BeAl2Te6C in P3 by ML-r²SCAN+rVV10 shifted to the HSE06 gap => refractive index at 589 nm 3.5
La3Mg3RhCuGa in P-6 by ML-r²SCAN => resistivity times mean free path along best axis 13 ×10⁻¹⁶ Ω m²
hafnium strontium nitride (Hf5Sr3N8) in R-3m by ML-r²SCAN => absorption of a small sphere in water (400 to 700 nm) 5.5 μm²/μm³
Ba-Ag-Zn compound Ba3Ag2Zn in P4/mmm by ML-r²SCAN => reflectance (dip in reflectance) 30 %
Li2La3Mg5Sc2Ga2 in Immm by ML-r²SCAN => elastic constant (C33) 74 GPa
Fe-Zr-Al compound Fe2Zr5Al in I4/mmm by ML-r²SCAN => interband ε2 (1.25 eV) 37
rubidium lithium gallium fluoride (Rb2LiGaF6) in C2/c by ML-r²SCAN => mean longitudinal polar phonon 44 meV
lanthanum nickel germanide (LaNi2Ge2) in P4/nmm by ML-r²SCAN => interband ε2 (2 eV) 12